Estimates, from a fitted model

Columns: ML-estimated lattice parameter [Å]; ML-estimated polycrystalline bulk modulus [GPa]; ML-estimated formation enthalpy [eV/atom]; ML-estimated melting point [kelvin]
SrPt₂P₂ (strontium platinum phosphide) (I4/mmm, #139), 4.317 129 -0.90 1600
TbSiYO₅ (P3₁21, #152), 8.20 122 -3.72 2100
Hg₂SbC₆ (Fm3̄m, #225), 7.22 47.6 0.40 1200
Ag₃Sb₃PbSe₇ (Fm3̄m, #225), 5.698 53 -0.26 900
NbAgN₂ (niobium silver nitride) (R3̄m, #166), 3.155 170 -0.49 1700
SiAgBi₃Se₇ (P6₃, #173), 7.73 40.4 -0.35 980
CrAgTe₂ (chromium silver telluride) (R3m, #160), 3.984 45.7 -0.32 1100
Zr₂CuS₄ (zirconium copper sulfide) (R3̄m, #166), 8.07 93 -1.51 1600